| Formula | Symmetry | Theory | Surface energy [J/m2] |
|---|---|---|---|
| Ca2Ti2SnC4 (1 1 0) surface | P-43m, No. 215 | ML-DFT (r2SCAN) | 1.15 |
| Ta12O29 (2 0 1) surface | C2/m, No. 12 | ML-DFT (r2SCAN) | 1.03 |